compound, space group, theory, imaginary part of the relative permittivity at 633 nm
Al4NiRuY2, "Amm2, #38", ML-r²SCAN, 17.8